amorphous Si34.1Mg5.6O33.2N27.1 / ML-r2SCAN+rVV10 (remark: a learned potential made the glass) / mass density: 2.8 g/cm³
amorphous calcium-zirconium-boron (64 at.% Ca, 16 at.% Zr and 20 at.% B) / ML-r²SCAN (remark: a learned potential made the glass) / mass density: 2.2 g/cm³
amorphous antimony-tellurium-selenium (48 at.% Sb, 38 at.% Te and 14 at.% Se) / ML-r2SCAN+rVV10 (remark: a learned potential made the glass) / mass density: 5.8 g/cm³
amorphous germanium-tellurium-sulfur (10 at.% Ge, 66 at.% Te and 24 at.% S) / ML-r2SCAN+rVV10 (remark: a learned potential made the glass) / mass density: 4.9 g/cm³